# Properties predicted by machine learning

With ML-DFT-r2SCAN, we obtain for Cr5CoCu2NiS12 in P4/mmm a CIELAB lightness of 64.7.
Calculations on Ga14Sn3Ge2Ir in Pm-3m, no. 221 with ML-DFT-r2SCAN yield a site magnetic moment (max.) of 0.236 μ_B.